Crystal, Space group, System, Theory, Remark, Result
Hf2NbBi, P4/mmm, -, ML-r2SCAN meta-GGA, -, bulk modulus K 122 GPa
Zr0.5Cu0.38Au0.12 glass, -, -, ML-r2SCAN meta-GGA, a learned potential made the glass, formation energy E_f -0.15 eV per atom
SrSn3S4, Pm, Na dopant on a Sr site, ML-HSE06 hybrid DFT, further charges may be stable, charge-state transition level (0/1-) referenced to the VBM 0.00 eV
Sc2CoNiRhB, P21/m, (12-1) surface, ML-RPBE, -, N adsorption energy (RPBE) -1.27 eV